# Neural-network predictions for possibly hypothetical materials

crystal, symmetry, functional, F_vib(200 K) [meV atom⁻¹]
Bi2MoO4(TeO3)2, C2/c, ML-r2SCAN+rVV10, 45.3
TmErO3, Pnma, ML-r2SCAN, 40.1
YSc2In6Sn3S4, Pc, ML-r2SCAN+rVV10, -8.0
Sr2HfS4, Ama2, ML-r2SCAN+rVV10, 8.6
Mg4MnTe5, I-4, ML-r2SCAN+rVV10, -3.1
Ba2EuTaO6, R-3, ML-r2SCAN, 29.5
Sr3SbN, P63/mmc, ML-r2SCAN+rVV10, 0.4
KNbOCl4, C2, ML-r2SCAN+rVV10, 13.3
W5Ge3, I4/mcm, ML-r2SCAN, 3.8
BeZnS2, P3m1, ML-r2SCAN, 42.8
NiTe3O8, R-3m, ML-r2SCAN+U+rVV10, 55.6
C2H8NNaO6P2, P-1, ML-r2SCAN, 185.2